Output of a DFT surrogate for materials that may not exist (not first-principles results):

## Na2Ca3Ta2O9 [R32]
ML-r²SCAN results
infrared intensity IIR of the strongest IR-active phonon: 2576 km/mol

## SrNdGaO4 [P4/nmm]
ML-r²SCAN results
infrared intensity IIR of the strongest IR-active phonon: 1487 km/mol

## Ca2Sc2O5 [Ima2]
ML-r²SCAN results
infrared intensity IIR of the strongest IR-active phonon: 1261 km/mol

## Ag3AlV2O8 [C2/c]
ML-r²SCAN+U and HSE06 results
infrared intensity IIR of the strongest IR-active phonon: 2794 km/mol

## Mg3(AsO4)2 [I-4]
ML-r²SCAN results
infrared intensity IIR of the strongest IR-active phonon: 1488 km/mol

## Cs2MgO2 [I4/mmm]
ML-r²SCAN+U+rVV10 and HSE06 results
infrared intensity IIR of the strongest IR-active phonon: 969 km/mol

## langasite-type Ba3Ga3NbSi2O14
ML-r²SCAN results
infrared intensity IIR of the strongest IR-active phonon: 2831 km/mol

## Mg2TeS [P-4m2]
ML-r²SCAN results
infrared intensity IIR of the strongest IR-active phonon: 583 km/mol

## YCu3Sc2S6 [Pm-3m]
ML-r²SCAN results
infrared intensity IIR of the strongest IR-active phonon: 3464 km/mol

## Rb8Ta6O19 [I4/m]
ML-r²SCAN results
infrared intensity IIR of the strongest IR-active phonon: 5170 km/mol

## Ag2MnSnS4 [I-4]
ML-r²SCAN and HSE06 results
infrared intensity IIR of the strongest IR-active phonon: 603 km/mol

## Tl2HgSiTe4 [I-42m]
ML-r²SCAN+rVV10 and PBEsol results
infrared intensity IIR of the strongest IR-active phonon: 575 km/mol